Approximate values from a learned model for known or invented materials (not first-principles results).

ML-HSE06 hybrid DFT gives orthorhombic Mg<sub>4</sub>HgS<sub>5</sub> (space group Cmc2<sub>1</sub>) an estimated band gap of 3.3 eV.